Rb2Pd3Se4 (Fddd), interstitial iron, in the growth that favours it most / ML-r2SCAN+rVV10 with HSE06 band edges (remark: further charges may be stable) / formation energy with the Fermi level at midgap: 1.99 eV
Ca8La7Bi8AlSe32 (Cm) / ML-HSEsol / heat of formation: -1.52 eV atom⁻¹
Na3Fr(TeO3)2 (P-3) / ML-hybrid DFT (HSE06) / predicted bandgap: 4.59 eV
CaTaAu2Sb2 (P63/mmc) / ML-r2SCAN+rVV10 / plasma frequency: 2.57 eV
cubic tantalum nitride (100) contact to orthorhombic tantalum(V) nitride (001) / ML-r2SCAN+rVV10 with HSE06 band edges (remark: this method failed a lab check) / Schottky barrier to the conduction band: 0.13 eV
In0.125Al0.375Ga0.5N/Ga0.875In0.125N on a (10−10) ZnO substrate / ML-HSE06+SOC (remark: this method failed a lab check) / VBO (In0.125Al0.375Ga0.5N − In0.125Ga0.875N): -0.25 eV
TiRh3/4H-SiC (0001) Schottky junction / ML-r2SCAN with HSE06 band edges (remark: this method failed a lab check) / Schottky barrier to the conduction band: 1.55 eV
Li3SiGe2 (210) (Pbam) / ML-r2SCAN+rVV10 / work function: 3.71 eV
ErAl3C3 (20-21) (P63/mmc) / ML-DFT (r2SCAN) (remark: 4f levels left out) / ionization energy: 4.03 eV
La4In4Ga6MoPt2 (C2/c), (100) surface / an ML model of the study of adsorption in HSE06+D4 (starting from r2SCAN's structures) / H* adsorption energy ΔE_ads (hybrid DFT, HSE06+D4): -0.61 eV
Cu(001) on VB(101) (CrB structure) / ML-r2SCAN+rVV10 (remark: this method failed a lab check) / ideal work of separation (W_sep): 3.66 J/m^2
film of titanium nitride (001) on shcherbinaite-type vanadium pentoxide (001) / ML-r2SCAN+rVV10 with HSE06 band edges / Schottky barrier to the conduction band: 0.44 eV
Hg2ZnS3 (Cmc21) / ML-DFT (r2SCAN) / optical dielectric constant calculated with r2SCAN: 7.73
SrMnWO6 (P21/m) / ML-r2SCAN+U / rigidity modulus: 53 GPa
Cu7IrSi8 (P-1) / ML-DFT (r2SCAN) / heat of formation: -0.09 eV atom⁻¹
MgMoSiO4 (P4122) / ML-r2SCAN+U / rigidity modulus: 95 GPa
Al0.5Ga0.5As0.6875Sb0.3125/AlSb0.25As0.75 on a (001) In0.375Ga0.625As substrate / ML-HSE06+SOC (remark: this method failed a lab check) / CBO (AlAs0.75Sb0.25 − Al0.5Ga0.5As0.6875Sb0.3125): -0.19 eV
Ga34Zn22Si20Te24 glass (at.%) / ML-r2SCAN+rVV10 (remark: a learned potential made the glass) / E-modulus: 61 GPa
SrY2SnSe6 (Pnnm) / ML-DFT (r2SCAN) / predicted bandgap: 0.55 eV
Mn3Si2Sn (P213) / ML-DFT (r2SCAN) (remark: without LO-TO splitting) / maximum zone-center phonon frequency (no LO-TO splitting): 382 1/cm
FePdPt (Cmcm) / ML-DFT (r2SCAN) / plasma frequency: 5.42 eV
TaPt2B (031) (Pnma) / ML-DFT (r2SCAN) / specific surface energy: 2.05 J/m^2
Ca5ScMg6 (Immm) / ML-DFT (r2SCAN) / plasma frequency: 3.96 eV
CdAl2Te4 (I-4) / ML-DFT (r2SCAN) / static dielectric constant κ: 9.7
SrAg4Sb2 (R-3m), neutral silver vacancy, Ag-rich / ML-DFT (r2SCAN) / E_form: 0.04 eV
As14Se86 glass (at.%) / ML-r2SCAN+D3 (remark: a learned potential made the glass) / energy of formation (E_form): 0.06 eV atom⁻¹
Rb4TiAu9S9 (Cm) / ML-DFT (r2SCAN) / predicted bandgap: 0.71 eV
FeGe(GaO3)2 (P-1) / ML-r2SCAN+U and HSE06 / static dielectric constant κ: 10.8
ZrAs (P63/mmc), (0001) surface / ML-DFT (r2SCAN) / work function: 4.98 eV
amorphous Si64Ni24Al12 oxide / ML-DFT (r2SCAN) (remark: a learned potential made the glass) / low-frequency dielectric constant: 5.22
KS2 (I4/mcm) / ML-r2SCAN+rVV10 / rigidity modulus: 11.5 GPa
hexagonal molybdenum disulfide (0001)/rhombohedral rhodium trifluoride (10-14) / ML-r2SCAN+rVV10 with HSE06 band edges / VBO (MoS2 − RhF3): 1.09 eV